However they are worded, all statements below give machine-learned estimates of the named method's results, not calculations or measurements. Some random noise has been added.

ML-predicted HSE06 hybrid DFT predicts the pair binding energy for neutral defects (energy released on pairing) for Li on C's site next to S on C's site in C (Fd-3m) to be about 7.5 eV.
The pairing energy (neutral defects, positive means attraction) that ML-predicted HSE06 hybrid DFT assigns to the Y-As pair (Y(Al)–As(O)) in rhombohedral perovskite LaAlO3 is -0.96 eV.
Within the ML-predicted HSE06 hybrid DFT approximation, the binding energy (positive if they attract) (between neutral defects) for Pt at the Ti position complexed with Bi at the O position in tetragonal strontium titanate takes the value 1.4 eV.
What does ML-predicted HSE06 hybrid DFT give for the complex binding energy (positive if bound) for neutral defects of Fe on Ga's site next to interstitial N in InGaZnO4 (P2/m, an ordered alloy)? 2.13 eV.
Result for the S-on-Mo substitution directly beside one H atom in place of a host Mo atom in monolayer MoTe2, ML-predicted HSE06 hybrid DFT level, complex binding energy (sum of the two neutral formation energies minus that of the neutral pair): 1.03 eV.
For the E$_{bind}$ for neutral defects (energy cost of separating the pair) for interstitial Al adjacent to interstitial Pd in zinc blende gallium arsenide (F$\bar{4}$3m), the ML-predicted HSE06 hybrid DFT value is 1.1 eV.
The ML-predicted HSE06 hybrid DFT functional places the binding energy of the complex for neutral pair from neutral constituents (positive if bound) for the Hf–Re complex (Hf<sub>B</sub>–Re<sub>B</sub>) in h-BN at 1.08 eV.
System: W-site Bi next to a W vacancy defect in 2H-WSe2; functional: ML-predicted HSE06 hybrid DFT; binding energy Eb (energy released on pairing) for neutral defects: about 0.5 eV.
Evaluating the pairing energy (neutral defects, > 0 is attractive) for a pair made of a zinc dopant on a cerium site and an interstitial hydrogen atom in ceria (CeO2) (Fm-3m) with ML-predicted HSE06 hybrid DFT gives 4.0 eV.
For the complex binding energy (positive means attraction) for neutral defects for the vacancy–carbon complex (VSb–CSb) in GaSb-I, the ML-predicted HSE06 hybrid DFT value is 0.67 eV.
Based on ML-predicted HSE06 hybrid DFT, the Eb (positive if bound) for neutral defects for O on C's site next to interstitial Cl in 4H-SiC (P63mc) is estimated at 4.10 eV.
The ML-predicted HSE06 hybrid DFT result for the binding energy for neutral pair from neutral constituents (> 0 is attractive) of a F–Ag defect pair (FS–AgW) in tungstenite (WS₂) (P6₃/mmc) is 2.37 eV.
The ML-predicted HSE06 hybrid DFT complex binding energy (neutral defects, positive if bound) for interstitial Ag next to interstitial Ta in theta-Al2O3 (C2/m) is -0.2 eV.
